Compound & Symmetry & Functional & Surface energy σ [J/m²] \\
\hline
CaYAgGe (1 0 0) surface & F$\bar{4}$3m, cubic & ML-DFT-r2SCAN & 0.9 \\